# Machine-learning estimates for materials that may not exist

With ML-r2SCAN meta-GGA, we obtain for Ba1 P1 Pd2 (Pnma, orthorhombic) a mean ε2 over 800–2500 nm (interband only, no Drude term) of 16.1.
With ML-r2SCAN meta-GGA, we obtain for Cu1 Mg6 Ni5 (Cmmm, orthorhombic) a mean ε2 over 800–2500 nm (interband only, no Drude term) of 28.1.
With ML-r2SCAN meta-GGA, we obtain for Al1 Ga6 Mg1 (P4/mmm, tetragonal) a mean ε2 over 800–2500 nm (interband only, no Drude term) of 96.0.
With ML-r2SCAN meta-GGA, we obtain for Ir1 Ti4 Zn1 (C2/m, monoclinic) a mean ε2 over 800–2500 nm (interband only, no Drude term) of 39.1.
With ML-r2SCAN meta-GGA, we obtain for Ca2 Ir1 Mg12 Ni1 Sr2 (I212121, orthorhombic) a mean ε2 over 800–2500 nm (interband only, no Drude term) of 44.3.
Calculations on Au4 Ca1 Ga1 (Immm, orthorhombic) with ML-r2SCAN meta-GGA yield a mean ε2 over 800–2500 nm (interband only, no Drude term) of 41.9.
With ML-r2SCAN meta-GGA, we obtain for La2 Si4 Sn3 Zn1 (P-4m2, tetragonal) a mean ε2 over 800–2500 nm (interband only, no Drude term) of 48.0.
Calculations on Ba8 Ca3 In6 Sr4 (C222, orthorhombic) with ML-r2SCAN meta-GGA yield a mean ε2 over 800–2500 nm (interband only, no Drude term) of 27.1.
With ML-r2SCAN meta-GGA, we obtain for Zr24Zn4Ga5Au15 (Cmmm) a mean ε2 over 800–2500 nm (interband only, no Drude term) of 42.3.
Calculations on Al2 Ni1 Sc6 (P-62m, hexagonal) with ML-r2SCAN meta-GGA yield a mean ε2 over 800–2500 nm (interband only, no Drude term) of 28.7.
Calculations on Si5 Y6 (Ibam, orthorhombic) with ML-r2SCAN meta-GGA yield a mean ε2 over 800–2500 nm (interband only, no Drude term) of 24.5.
With ML-r²SCAN+rVV10, we obtain for Cs1 Na1 Re1 S4 (P21/m, monoclinic) a mean ε2 over 800–2500 nm (interband only, no Drude term) of 0.8.
Calculations on Ca4 La1 Te2 (P42/mnm, tetragonal) with ML-r2SCAN meta-GGA yield a mean ε2 over 800–2500 nm (interband only, no Drude term) of 21.4.
Calculations on Au3 Ba1 Ni1 (Pm-3m, cubic) with ML-r2SCAN meta-GGA yield a mean ε2 over 800–2500 nm (interband only, no Drude term) of 18.2.
Calculations on As7 Re3 (Im-3m, cubic) with ML-r2SCAN meta-GGA yield a mean ε2 over 800–2500 nm (interband only, no Drude term) of 11.2.
With ML-r2SCAN meta-GGA, we obtain for Ge6 Mn6 Zr1 (P6/mmm, hexagonal) a mean ε2 over 800–2500 nm (interband only, no Drude term) of 37.1.
With ML-r²SCAN+rVV10, we obtain for Bi2 Pt1 Sr1 (C2/m, monoclinic) a mean ε2 over 800–2500 nm (interband only, no Drude term) of 31.2.
Calculations on Mo3 Nb2 Ru1 (P4/mmm, tetragonal) with ML-r2SCAN meta-GGA yield a mean ε2 over 800–2500 nm (interband only, no Drude term) of 62.7.
Calculations on Co2 Ir1 Ni2 (C2/m, monoclinic) with ML-r2SCAN meta-GGA yield a mean ε2 over 800–2500 nm (interband only, no Drude term) of 59.5.
With ML-r2SCAN meta-GGA, we obtain for Al1 Ga1 Ho1 Y1 (F-43m, cubic) a mean ε2 over 800–2500 nm (interband only, no Drude term) of 20.7.
With ML-r²SCAN+rVV10, we obtain for Au2 Sb2 Sr1 (R-3m, rhombohedral) a mean ε2 over 800–2500 nm (interband only, no Drude term) of 20.6.
Calculations on Y3MgSc3S8 (R-3m) with ML-r²SCAN+rVV10 yield a mean ε2 over 800–2500 nm (interband only, no Drude term) of 3.8.
Calculations on Co4 Si2 Y1 (P42/mnm, tetragonal) with ML-r2SCAN meta-GGA yield a mean ε2 over 800–2500 nm (interband only, no Drude term) of 39.8.
Calculations on In1 Y1 Zn11 (I4132, cubic) with ML-r2SCAN meta-GGA yield a mean ε2 over 800–2500 nm (interband only, no Drude term) of 52.4.
With ML-r²SCAN+rVV10, we obtain for Pd7WSe16 (R-3) a mean ε2 over 800–2500 nm (interband only, no Drude term) of 29.0.
Calculations on Hf1 Pd2 Pt5 (Fmmm, orthorhombic) with ML-r2SCAN meta-GGA yield a mean ε2 over 800–2500 nm (interband only, no Drude term) of 62.3.
With ML-r2SCAN meta-GGA, we obtain for MnNi2Zn (Fm-3m) a mean ε2 over 800–2500 nm (interband only, no Drude term) of 13.8.
With ML-r2SCAN meta-GGA, we obtain for Y2Os3Si5 (Pnnm) a mean ε2 over 800–2500 nm (interband only, no Drude term) of 19.4.
With ML-r2SCAN meta-GGA, we obtain for Fe3 Pu5 (I4/mcm, tetragonal) a mean ε2 over 800–2500 nm (interband only, no Drude term) of 56.9.
Calculations on Er1 Sb3 Zr5 (P63/mcm, hexagonal) with ML-r2SCAN meta-GGA yield a mean ε2 over 800–2500 nm (interband only, no Drude term) of 39.5.
Calculations on Cu1 Mo1 Ti2 (P4/mmm, tetragonal) with ML-r2SCAN meta-GGA yield a mean ε2 over 800–2500 nm (interband only, no Drude term) of 35.6.
Calculations on Se2Pd2Rh3B4 (Fmmm) with ML-r2SCAN meta-GGA yield a mean ε2 over 800–2500 nm (interband only, no Drude term) of 22.6.